Estimates for ideal, clean interfaces

At the ML-estimated r2SCAN+rVV10 level, Im-3m Mo(110) on P2/c YTaO4(001) (remark: this method failed a lab check: work of separation) shows an ideal work of separation of 1.83 J m-2.

According to ML-estimated r2SCAN+rVV10, Ir(111) on BaO(110) (rock salt structure) (remark: this method failed a lab check: a work of adhesion's change between two substrates) has an ideal work of separation of 1.21 J m-2.

According to ML-estimated r2SCAN+rVV10, cubic LaB6(111) deposited on hexagonal NbSe2(0001) has an ideal work of separation of 0.87 J m-2.

At the ML-estimated r2SCAN+rVV10 level, tetragonal CoGa3(001) deposited on cubic HfPdSn(100) (remark: this method failed a lab check: work of separation) shows an ideal work of separation of 3.03 J m-2.

According to ML-estimated r2SCAN+rVV10, hexagonal MgB2(10-10) deposited on α-Mg3Sb2(0001) (remark: this method failed a lab check: work of separation) has an ideal work of separation of 1.89 J m-2.

According to ML-estimated r2SCAN+rVV10, Cmcm Pd3S(001) on Fm-3m LiF(100) (remark: this method failed a lab check: work of separation) has an ideal work of separation of 0.4 J m-2.

According to ML-estimated r2SCAN+rVV10, cubic SrMg(100) deposited on hexagonal TaB2(0001) has an ideal work of separation of 3.09 J m-2.

According to ML-estimated r2SCAN+rVV10, R-3c Zr3O(11-23) on P-6m2 WC(11-20) has an ideal work of separation of 4.63 J m-2.